ML estimates for known or invented materials:

| compound | space group | functional | zero point energy [meV/atom] |
|---|---|---|---|
| MnMoO₅ | Cm | ML-r2SCAN+U | 77 |
| Sr₄MgTe₅ | R3̄m | ML-r2SCAN+rVV10 | 19.1 |
| Ba2LaInSe4 | P2/m | ML-r2SCAN+rVV10 | 18.0 |
| GaAlS₃ | Cc | ML-r2SCAN+rVV10 | 48.4 |
| LuCu3O4 | Pm-3n | ML-r2SCAN+U | 55.3 |
| Zr₃TiO₈ | R3̄m | ML-r2SCAN+rVV10 | 70.0 |
| Pb₄SnSe₅ | I4 | ML-r2SCAN+rVV10 | 15.5 |
| W₃MoS₈ | P6̄m2 | ML-r2SCAN+rVV10 | 53.7 |